## interface between crystalline Sc3Zr and a-ZrO2
ML-r²SCAN results
remark: a learned potential made the glass; this method failed a lab check
metal gate effective work function: 3.48 eV